Estimates, from a fitted model

ML-estimated formation energy [eV/atom]
In2U = -0.23
Ru2ThS6 = -1.06
Au3Th = -0.63
MnH8UO8 (P21/c) = -1.62
ReUGe = -0.38
Cu0.5Na1.5US4 = -1.35
ThCs2F6 = -3.82
ThLi2 = 0.01
Pu2CsSe5 = -1.55
Np3O8 = -3.19
Tc2PaSc2 = -0.32
PaO4 = -3.06
Am2S3 = -2.18
Ni2Al3U3 = -0.37
Au2Pu = -0.69